{"formula": "monolayer WSe₂ channel with an a-AlAsO₄ dielectric", "xc": "ML-r2SCAN with hybrid band edges", "remark": "a learned potential made the glass; this method failed a lab check", "conduction band discontinuity (AlAsO₄ relative to WSe₂) [eV]": 0.29}
{"formula": "InGaAs₂ channel with an a-SiHfO₄ dielectric", "xc": "ML-r2SCAN with hybrid band edges", "remark": "a learned potential made the glass; this method failed a lab check", "conduction band discontinuity (SiHfO₄ relative to InGaAs₂) [eV]": 3.70}
{"formula": "4H-SiC channel with an a-Sc₀.₈Ra₀.₂O₁.₄ dielectric", "xc": "ML-r2SCAN with hybrid band edges", "remark": "a learned potential made the glass; this method failed a lab check", "conduction band discontinuity (Sc₀.₈Ra₀.₂O₁.₄ relative to 4H-SiC) [eV]": 0.43}
{"formula": "Ge channel with an a-Nb₀.₇Ta₀.₃O₂.₅ dielectric", "xc": "ML-r2SCAN with hybrid band edges", "remark": "a learned potential made the glass; this method failed a lab check", "conduction band discontinuity (Nb₀.₇Ta₀.₃O₂.₅ relative to Ge) [eV]": 1.10}
{"formula": "GaN channel with an a-Ba₀.₉Ga₀.₁O₁.₀₅ dielectric", "xc": "ML-r2SCAN with hybrid band edges", "remark": "a learned potential made the glass; this method failed a lab check", "conduction band discontinuity (Ba₀.₉Ga₀.₁O₁.₀₅ relative to GaN) [eV]": 0.86}
{"formula": "amorphous MgZrO3 on GaP", "xc": "ML-r2SCAN with hybrid band edges", "remark": "a learned potential made the glass; this method failed a lab check", "conduction band discontinuity (MgZrO₃ relative to GaP) [eV]": 1.29}
{"formula": "GaN channel with an a-Zr₀.₇Y₀.₃O₁.₅₉N₀.₁₈ dielectric", "xc": "ML-r2SCAN with hybrid band edges", "remark": "a learned potential made the glass; this method failed a lab check", "conduction band discontinuity (Zr₀.₇Y₀.₃O₁.₅₉N₀.₁₈ relative to GaN) [eV]": 1.19}
{"formula": "GaN channel with an a-Sc₂Zr₂O₇ dielectric", "xc": "ML-r2SCAN with hybrid band edges", "remark": "a learned potential made the glass; this method failed a lab check", "conduction band discontinuity (Sc₂Zr₂O₇ relative to GaN) [eV]": 1.51}
{"formula": "4H-SiC channel with an a-Hf₀.₈Si₀.₂O₂ dielectric", "xc": "ML-r2SCAN with hybrid band edges", "remark": "a learned potential made the glass; this method failed a lab check", "conduction band discontinuity (Hf₀.₈Si₀.₂O₂ relative to 4H-SiC) [eV]": 1.24}
{"formula": "4H-SiC channel with an a-Hf₀.₆Ta₀.₄O₂ dielectric", "xc": "ML-r2SCAN with hybrid band edges", "remark": "a learned potential made the glass; this method failed a lab check", "conduction band discontinuity (Hf₀.₆Ta₀.₄O₂ relative to 4H-SiC) [eV]": 0.55}
{"formula": "4H-SiC channel with an a-Ta₀.₇Ge₀.₃O₁.₆₅ dielectric", "xc": "ML-r2SCAN with hybrid band edges", "remark": "a learned potential made the glass; this method failed a lab check", "conduction band discontinuity (Ta₀.₇Ge₀.₃O₁.₆₅ relative to 4H-SiC) [eV]": 0.43}
{"formula": "4H-SiC channel with an a-B₀.₇Hf₀.₃ON₀.₄₃ dielectric", "xc": "ML-r2SCAN with hybrid band edges", "remark": "a learned potential made the glass; this method failed a lab check", "conduction band discontinuity (B₀.₇Hf₀.₃O₁N₀.₄₃ relative to 4H-SiC) [eV]": 1.78}
{"formula": "amorphous Al0.8Ti0.2O0.97N0.42 on monolayer MoS2", "xc": "ML-r2SCAN with hybrid band edges", "remark": "a learned potential made the glass; this method failed a lab check", "conduction band discontinuity (Al₀.₈Ti₀.₂O₀.₉₇N₀.₄₂ relative to MoS₂) [eV]": 1.41}
{"formula": "monolayer MoS₂ channel with an a-Zr₀.₆Ga₀.₄O₁.₈ dielectric", "xc": "ML-r2SCAN with hybrid band edges", "remark": "a learned potential made the glass; this method failed a lab check", "conduction band discontinuity (Zr₀.₆Ga₀.₄O₁.₈ relative to MoS₂) [eV]": 1.68}
{"formula": "InP channel with an a-La₀.₈Si₀.₂O₁.₆ dielectric", "xc": "ML-r2SCAN with hybrid band edges", "remark": "a learned potential made the glass; this method failed a lab check", "conduction band discontinuity (La₀.₈Si₀.₂O₁.₆ relative to InP) [eV]": 2.87}
{"formula": "monolayer MoS₂ channel with an a-Ti₀.₇Y₀.₃O₁.₅₉N₀.₁₈ dielectric", "xc": "ML-r2SCAN with hybrid band edges", "remark": "a learned potential made the glass; this method failed a lab check", "conduction band discontinuity (Ti₀.₇Y₀.₃O₁.₅₉N₀.₁₈ relative to MoS₂) [eV]": 1.24}